# Surrogate-model predictions

When Sr16Mo15ScO48 (space group Cm) is calculated with ML-r2SCAN+U, the predicted energy band gap is 1.0 eV.
When Li₄Gd₆Cu₄Ir₃O₂₁ (space group P1̄) is calculated with ML-r2SCAN meta-GGA, the effective hole mass is 6 m₀.
We ran ML-r2SCAN+rVV10 on Cs₂BeSi₆Sb₆ (space group P422) and found that its effective hole mass is 0.9 m₀.
We ran ML-r2SCAN meta-GGA on Ti₃CSb (space group F4̄3m) and found that its electrical resistivity at 300 K is 71 uOhm cm.
We ran ML-r2SCAN+rVV10 on Ta₃AlC₂(0001) (P6₃/mmc) covered by NbSe₂(0001) (P6₃/mmc) (remark: this method failed a lab check) and found that its separation work is 2.7 J/m².
We ran ML-r2SCAN meta-GGA on a (101)-oriented La₁₂ZnNiGe₄Se₁₄S₁₄ surface (space group P4₂/nnm) (from the bulk band edges) and found that its ionization potential (IP) is 5.4 eV.
We ran ML-r2SCAN meta-GGA on amorphous Co₀.₇₈Hf₀.₁₂Ni₀.₁ (remark: a learned potential made the glass; the modulus is about 15% above a fully relaxed glass's) and found that its Young's modulus E is 150 GPa.
We ran ML-r2SCAN meta-GGA on Y₆O₅F₈ (space group P6₃/mmc) and found that its clamped-ion dielectric permittivity ε(∞) is 3.1.
When U interstitial migration in U₂PN₂ (space group P3̄m1) (path: the easiest) is calculated with ML-r2SCAN on a learned potential's paths, the diffusion barrier is 1.6 eV.
We ran ML-r2SCAN+rVV10 with HSE06 band edges on LaBr₃(112̄0) (P6₃/m) with a LiNbO₂(0001) (P6₃/mmc) overlayer and found that its barrier height for holes going from LiNbO₂ to LaBr₃ is 3.8 eV.
We ran ML-HSE06 hybrid DFT on ErCu(WO3)2Br (space group P21/c) (remark: 4f levels left out) and found that its predicted energy band gap is 1.7 eV.
When CaSnPuO₆ (space group P3̄1c) (temp. 300 K) is calculated with ML-r2SCAN meta-GGA, the lattice thermal conductivity without isotope scattering is 6 W/(m·K).
We ran ML-HSE06 hybrid DFT on YCd₂SbO₆ (space group R3) and found that its predicted energy band gap is 3.5 eV.
We ran ML-HSE06 hybrid DFT on a (001)-oriented MgRh₂(As₂O₇)₂ surface (space group P1̄) (from the bulk band edges) and found that its ionization potential (IP) is 7.8 eV.
We ran ML-HSE06 hybrid DFT on Hg(SbF6)F (space group Ama2) and found that its predicted energy band gap is 4.3 eV.
When Al(NTe3)3·6H2O (space group C2/c) is calculated with ML-r2SCAN+rVV10, the electron effective mass m* is 0.6 m₀.
We ran an ML model of a dielectric-dependent hybrid with spin–orbit coupling on PbTi₀.₂₅Sn₀.₇₅O₃/SrSn₀.₇₅Zr₀.₂₅O₃ (substrate: SrTiO₃(001)) (remark: this method failed a lab check) and found that its barrier height for electrons going from PbSn₀.₇₅Ti₀.₂₅O₃ to SrZr₀.₂₅Sn₀.₇₅O₃ is 1.1 eV.
We ran ML-HSE06 hybrid DFT on a (100)-oriented BaSe surface (space group P4₂/mnm) (from the bulk band edges) and found that its ionization potential (IP) is 5.0 eV.
When Se migration by the interstitial mechanism in CdZnSe2 (space group R3m) (path: the easiest) is calculated with ML-HSE06 on a learned potential's paths, the diffusion barrier is 0.3 eV.
We ran ML-r2SCAN+rVV10 on Pt(111)/CaTiO₃(001) (remark: this method failed a lab check) and found that its ideal work of separation (W_sep) is 1.1 J/m².
We ran ML-RPBE on a (104)-oriented Mn₃Ga₈Fe₁₃Ni₉ surface (space group P4/nmm) and found that its DFT (RPBE) adsorption energy for S* is -2.0 eV.
We ran ML-r2SCAN meta-GGA on a (111)-oriented TiCr₇ surface (space group P4/mmm) and found that its WF is 4.0 eV.
When Mg0.1875Cd0.0625Zn0.75O/In0.25Ga0.75N on GaN(0001) is calculated with ML-HSE06 with spin–orbit coupling (remark: this method failed a lab check), the barrier height for electrons going from Mg₀.₁₈₇₅Cd₀.₀₆₂₅Zn₀.₇₅O to In₀.₂₅Ga₀.₇₅N is -0.4 eV.
When a (101̄4)-oriented ZrTa₃Fe₈ surface (space group R3m) is calculated with ML-r2SCAN meta-GGA, the γ_surf is 2.8 J/m².
We ran ML-r2SCAN meta-GGA on the (023) surface of Mn3B (space group Cmcm) and found that its γ_surf is 2.3 J/m².
We ran ML-r2SCAN+rVV10 on a (21̄1̄2)-oriented Cs₃Y₆Sb₂AsTe₆ surface (space group P3̄1m) and found that its ionization potential (IP) is 3.9 eV.
We ran ML-r2SCAN meta-GGA on Ti₂Nb₃B₆ (space group Amm2) and found that its formation energy is -0.9 eV atom⁻¹.
When amorphous Zn₀.₇Ta₀.₃O₁.₄₅ is calculated with ML-r2SCAN+rVV10 (remark: a learned potential made the glass), the formation energy is -2.2 eV atom⁻¹.
When Ca₃SiO(001) (Pnma) covered by La₂O₃(011̄1) (P3̄m1) is calculated with ML-r2SCAN+rVV10 (remark: this method failed a lab check), the separation work is 0.8 J/m².
When I4/mcm Ta2Ni(211) on P2/c InNbO4(110) is calculated with ML-r2SCAN+rVV10 (remark: this method failed a lab check), the separation work is 3.2 J/m².
We ran ML-r2SCAN meta-GGA on Li₇Ti₁₂NbO₃₀ (space group R3) (remark: without LO-TO splitting) and found that its highest optical phonon frequency at Γ is 855 cm-1.
We ran ML-r2SCAN+rVV10 on Ir(001) on VB(111) (CrB structure) (remark: this method failed a lab check) and found that its ideal work of separation (W_sep) is 5.7 J/m².